Q: What does ML-r²SCAN+U+rVV10 give for ScCrBiF6 (#143)?
A: The minimum lattice thermal conductivity is 0.720 W/(m K).

Q: What does ML-r²SCAN+rVV10 give for Pt2SbSi (R3m) (remark: probably metallic, and in good metals electrons carry most of the heat)?
A: The minimum lattice thermal conductivity is 0.569 W/(m K).

Q: What does ML-DFT (r2SCAN) give for Na21Y7Sc6Pt2Se8 (Imm2) (remark: probably metallic, and in good metals electrons carry most of the heat)?
A: The minimum lattice thermal conductivity is 0.453 W/(m K).

Task: estimate the ML-DFT (r2SCAN) result for TlV5PRhSe9 (#19).
Answer: minimum lattice thermal conductivity 0.589 W/(m K)

Task: estimate the ML-r²SCAN+rVV10 result for CeNaTe (P4/nmm) (remark: probably metallic, and in good metals electrons carry most of the heat).
Answer: minimum lattice thermal conductivity 0.424 W/(m K)

Task: estimate the ML-r²SCAN+rVV10 result for La30In2Si9Sb2Pd9 (P-31m) (remark: probably metallic, and in good metals electrons carry most of the heat).
Answer: minimum lattice thermal conductivity 0.428 W/(m K)

Q: What does ML-DFT (r2SCAN) give for Sc5Te8 (#12) (remark: probably metallic, and in good metals electrons carry most of the heat)?
A: The minimum lattice thermal conductivity is 0.420 W/(m K).

Q: What does ML-DFT (r2SCAN) give for ScRh4ZnGa2 (#123) (remark: probably metallic, and in good metals electrons carry most of the heat)?
A: The minimum lattice thermal conductivity is 1.12 W/(m K).